Learned estimates of DFT results for real and hypothetical materials

We ran ML-r2SCAN on V₂Ca₂O₇(0 1 0) surface in C2/m, monoclinic (from the bulk band edges) and found that its ionization potential (IP) is 6.06 eV.
When PtSn on ZnO(0001) is calculated with ML-r²SCAN with HSE06 band edges (remark: this method failed a lab check), the Φ_Bn is -0.06 eV.
We ran ML-r2SCAN on HfSi₅N₈ in P-6, hexagonal and found that its E_form is -1.27 eV atom⁻¹.
When Mg/V site exchange in Mg₂VO₇P in Cm, monoclinic (charge: 0) is calculated with ML-r2SCAN, the formation energy of a close antisite pair is 4.35 eV.
We ran ML-r²SCAN+rVV10 with HSE06 band edges on 1L-GaTe on a Pb(110) electrode (remark: this method failed a lab check) and found that its Φ_Bn is 0.43 eV.
When glassy Zr₂₁.₅Ga₁₁.₃Ge₂.₅O₆₄.₈ is calculated with ML-r²SCAN+rVV10 (remark: a learned potential made the glass), the E_form is -3.05 eV atom⁻¹.
We ran ML-HSE06 on ScHfZr2N in P4/mmm and found that its estimated band gap is 0.00 eV.
We ran ML-HSE06 on the (111) surface of NaLiSb2S4 in C2 (from the bulk band edges) and found that its ionization potential (IP) is 4.97 eV.